monoclinic CaAlGa5Ag5Pd3 in Pm
functional: ML-r2SCAN
small-sphere absorption in water over the 700–1350 nm range: 3.2 μm²/μm³

orthorhombic lanthanum iridium zinc silicide (La3Ir2Zn2Si4) in Immm
functional: ML-r2SCAN
small-sphere absorption in water over the 700–1350 nm range: 6.3 μm²/μm³

La3Ir7Cu2 in R-3m
functional: ML-r2SCAN
small-sphere absorption in water over the 700–1350 nm range: 3.0 μm²/μm³

orthorhombic lanthanum cerium silicide (La2CeSi) in Amm2
functional: ML-r2SCAN
small-sphere absorption in water over the 700–1350 nm range: 4.4 μm²/μm³